Al$_3$In$_6$Ag$_2$Au$_7$ [P6$_3$mc, No. 186]
functional: ML-r2SCAN
daylight through a 10 nm film: 18.9 %

La$_2$FeAg$_2$ [Amm2, No. 38]
functional: ML-r2SCAN
interband ε2 (1 eV): 39.1